Approximate values from a learned model.

a-Ge–Si–Te–Se (19 at.% Ge, 46 at.% Si, 19 at.% Te and 16 at.% Se) by ML-r2SCAN+rVV10 (remark: a learned potential made the glass) => formation energy per atom (E_form) 0.0 eV per atom
amorphous zirconium titanium oxide (Ti/(Zr+Ti) = 0.07) by ML-r2SCAN+rVV10 (remark: a learned potential made the glass) => formation energy per atom (E_form) -3.6 eV per atom